Machine-learning estimates, not calculations

KBr(100) (Fm-3m) with a K2Se(111) (Fm-3m) overlayer / estimated r2SCAN+rVV10 / ideal work of separation (W_sep) 0.2 J m-2
Ca4As2O(001) (I4/mmm) with a WSi2(001) (I4/mmm) overlayer / estimated r2SCAN+rVV10 (remark: this method failed a lab check: work of separation) / ideal work of separation (W_sep) 1.2 J m-2
I-43d Sc4C3(100) on P42/mmc PtS(101) / estimated r2SCAN+rVV10 / ideal work of separation (W_sep) 2.8 J m-2
CaF2(110) (fluorite structure) with a Pt3Sn(111) overlayer / estimated r2SCAN+rVV10 (remark: this method failed a lab check: a work of adhesion's change between two substrates) / separation work 0.6 J m-2